a-TiLaHfBiOx (Ti:La:Hf:Bi = 65:24:5:6) by ML-r2SCAN+rVV10 (remark: a learned potential made the glass) => density (d) 5.3 g cm⁻³
Ba6PtS5 (C2/m) by ML-r2SCAN+rVV10 => ΔEf -2.2 eV per atom